These calculated values have been blurred a little, so none is exact.

Within approximate r²SCAN with HSE06 band edges, the hole barrier height for the Hf–ZnSe (001) interface (remark: this method failed a lab check: a barrier's change between two contacts on one III–V crystal; this method failed a lab check: a barrier's change between two nitrides or other such compounds on Si or Ge) comes to 1.5 eV.
Here the ΦBn shift for the Ga-for-Si substitution in layer 1 of a-Pt0.50Si0.50/Si interface sample 2 (site 1, NN: 2 Pt + 2 Si) is given by approximate r²SCAN (VASP, relaxed) as 0.0 eV.
Approximate DFT-r2SCAN | a substitutional In impurity (Al or Ga site) at the AlAs/GaAs(001) interface (1.56×10¹⁴ atoms/cm²) | energy on the Al site in the first atomic layer of AlAs relative to the main interface site | about -0.02 eV
Modelling a Σ11(113) grain boundary in Ir with Si for its tight atom with approximate r²SCAN (Ansatz, on a learned potential's structure, grain ang: 16, mesh ang: 40, relaxed ang: 11), one finds that the segregation energy per point defect is about -0.47 eV.
If you need the binding energy of the solute-vacancy pair (positive when bound) for vacancy-assisted diffusion of substitutional tantalum on nickel sites in fcc Ni (Fm-3m), approximate DFT-r2SCAN gives 0.20 eV.
The approximate r²SCAN (Ansatz, on VASP's structure, cells: 4, spin orbit: False) value of the ΦBn shift for Sn for Si in plane 4 (site 1, with 4 Si as neighbours) at a contact of amorphous Zr0.50Si0.50 on Si, sample 2 is 0.25 eV.
For the As-for-Si substitution in layer 2 of a-Ti0.50Si0.50/Si interface sample 7 (site 1, NN: 1 Ti + 4 Si), approximate r²SCAN (VASP, relaxed) gives the bulk-to-site segregation energy as about -0.20 eV.
Estimated (-/0) charge transition level above the VBM for the complex formed by lanthanum substituting for zirconium and magnesium substituting for hafnium in HfZrO4 (Pc, ordered arrangement of the alloy atoms) (remark: the host may rearrange around La_Zr–Mg_Hf(0); the host may rearrange around La_Zr–Mg_Hf(-1)) (approximate DFT-r2SCAN): about 0.0 eV.
For N on O's site next to Ti on Hf's site in HfO2 (Pca21), the pair binding energy (N_{O}[-] + Ti_{Hf}[-] → (N_{O}–Ti_{Hf})[2-], positive means attraction) expected from approximate DFT-r2SCAN is about -0.30 eV.
Approximate PBE0 puts the (-/0) charge transition level above the VBM for the complex formed by silver substituting for zinc and nitrogen substituting for oxygen in wurtzite ZnO at 1.18 eV.
Note on an interstitial Br atom at the Si0.5Ge0.5-on-Si(111) interface (1.95×10¹⁴ atoms/cm²) (remark: another sort of site lies lower; the alloy is an ordered stand-in): interfacial segregation energy relative to bulk Si0.5Ge0.5 with approximate DFT-r2SCAN is 0.04 eV.
Within the approximate HSE06 + SOC approximation, the CBO (Cd0.75Mg0.25Se0.0625Te0.9375 − Hg0.4375Zn0.25Cd0.3125Te) for a Hg0.4375Zn0.25Cd0.3125Te/Cd0.75Mg0.25Se0.0625Te0.9375 heterostructure on a (001) Hg0.6875Zn0.3125Te substrate takes the value about 0.50 eV.
Method: approximate PBE0; property: (3-/2-) charge transition level above the VBM; structure: the complex formed by antimony substituting for tin and a tin-site vacancy in rutile SnO2 (remark: Sb_Sn–v_Sn can rearrange into a lower defect); value: about 2.85 eV.
For reference, the approximate DFT-r2SCAN ideal work of separation with unrelaxed surfaces for Ba3Rh on an a-Al2O3 substrate (remark: a learned potential made the glass) is about 1.73 J/m2.
Density functional theory with approximate r²SCAN+rVV10 with HSE06 band edges puts the electron barrier height for the tetragonal MoO2 (101)/hexagonal InN (10-10) interface (remark: this method failed a lab check: a barrier's change between two metals on one substrate) at about -0.53 eV.
